Approximate values from a learned model for materials that may not exist.

| Crystal | Space group | Case | Theory | Remark | Result |
|---|---|---|---|---|---|
| glassy Sb₃₈Te₂₇Ge₂₃Se₁₂ | - | - | ML-DFT-r2SCAN | a learned potential made the glass | static dielectric constant 36.9 |
| Ti₃GaNi₄ | P6/mmm | (0001) surface | an ML model of the study of adsorption in HSE06 (starting from r²SCAN+rVV10's structures) | - | adsorption energy of S by HSE06 -2.78 eV |
| MnIn | P63/mmc | - | ML-DFT-r2SCAN | - | phonon-limited resistivity at 300 K 25.1 μΩ cm |
| PbLa₅S₄ | I4/m | (110) surface | ML-DFT-r2SCAN | - | surface energy 0.81 J/m2 |